Estimates, from a fitted model

For each compound: ML-estimated volume per atom [Å³]; ML-estimated elastic modulus E [GPa]
Pb₂MoAg₉V₃O₁₇ is 14.62, 46.4
Ni₉Mg₃Ce₂As₇ is 15.44, 143
LiInS2O4 is 14.86, 48.7
IrTiSr₂Si₂O₁₀ is 12.83, 130
Rh₆LuLa₃ is 19.63, 91
CrTe₂F₆ is 17.21, 34.9
CoRb₆S₄ is 33.3, 22.6
Ir₂Si₂Sr [P3₂21] is 17.74, 202
Fe₄O₃ is 10.71, 125
NbMnAs is 15.21, 201
AlNdSrO₄ is 12.51, 219
P₃F₄ [Pna2₁] is 16.62, 16.5
DyKH₂S₂O₉ is 12.66, 49.3
Cu₁.₆Co₀.₄MnO₄ is 10.24, 135
NaInTi₂O₆ is 11.42, 186
PI₀.₀₂Cl₀.₉₈NF is 19.33, 14.8